Estimates, from a fitted model

For each compound: ML-estimated lattice constant a [Å]; ML-estimated enthalpy of formation [eV atom⁻¹]; ML-estimated incompressibility [GPa]
BiK3O8V2 [#164]: 6.63, -2.2, 40.5
Mg3Ni8Sr2 [#137]: 5.969, -0.16, 89
CaNiSb [#194]: 4.306, -0.72, 63
Ge0.84Sn0.16Bi6O10 [#166]: 9.61, -1.4, 70
P2Si3Sr9 [#164]: 6.94, -0.67, 35.3
Al3Lu2O [#194]: 4.474, -1.2, 105
AuCd2Sn [#225]: 7.01, -0.12, 71
Au3C6CoN6Rb [#149]: 6.83, 0.24, 18.0
I6La4O [#186]: 9.61, -2.0, 24.6
Ca3.5Gd0.5Bi3 [I-43d]: 10.40, -1.0, 41.6
GaTa2Zr [#225]: 6.153, -0.33, 159
Na3POSe3 [I-43m]: 8.51, -1.2, 23.8
Cu9Dy2P7Zn3 [#174]: 8.95, -0.52, 104
FeGaMnPd [#216]: 5.952, -0.33, 130
Ba0.92La0.08CrO2.71 [#221]: 4.404, -2.8, 136
CuFeNdO5Sr [#99]: 3.855, -2.5, 115
Co4Rh2Se9 [#165]: 6.84, -0.40, 92
K0.98Ag0.02CeS2 [R-3m]: 4.396, -2.2, 42.7
Ti0.95Zr0.05O2 [P42/mnm]: 4.406, -3.3, 210
Mn5Si0.11P0.89B2 [#140]: 5.551, -0.46, 173
Cs2F4Ni [#139]: 4.668, -2.7, 32.5
IrPbTa [#216]: 6.203, -0.29, 169
AgZnTl0.9Cs0.1F6 [#227]: 9.11, -2.0, 65
Y0.15Sc0.85PO4 [#141]: 7.01, -3.3, 160
Cl6KTl2V [#225]: 10.10, -1.5, 19.3
FeCoCuPd [Fm-3m]: 4.433, -0.06, 159
CaCe [#221]: 4.108, -0.04, 20.5
EuPIr [I41md]: 4.751, -1.1, 114
Ba0.78K0.22O2 [#139]: 4.354, -2.0, 61
IOY [#129]: 3.957, -3.0, 37.3
Ag2I5Tb [#166]: 7.62, -1.0, 16.6
H2S2Sr [#96]: 5.314, -1.1, 22.3